# Estimates from a network trained on simulations

| formula | space group | functional | predicted hydrostatic deformation potential of the lowest direct gap (dE/d ln V) [eV] |
|---|---|---|---|
| Pb2PdTiO6 | R3m | ML-DFT-r2SCAN | -0.80 |
| Mg3TeO6 | P21/c | ML-DFT-r2SCAN | -8.26 |
| Tl(BF4)F | C2/c | ML-DFT-r2SCAN | 0.36 |
| BeAlTiO4 | Pnma | ML-r²SCAN+U | 1.46 |
| AgNiTiF6 | C2/c | ML-DFT-r2SCAN | 2.17 |
| Ba2Na3HgP3O12 | Cmcm | ML-DFT-r2SCAN | -2.33 |
| AsBrCl6 | P-1 | ML-r²SCAN+rVV10 | 0.39 |
| LuNbO4 | P21/c | ML-DFT-r2SCAN | -0.65 |
| Rb2BeCl4 | P3m1 | ML-DFT-r2SCAN | -3.43 |
| Sc3Al5O12 | Ia-3d | ML-DFT-r2SCAN | -1.63 |
| C9H14SnF3O3S | P-1 | ML-r²SCAN+rVV10 | 0.94 |
| KGd3O2NI3 | Fmmm | ML-r²SCAN+rVV10 | 0.47 |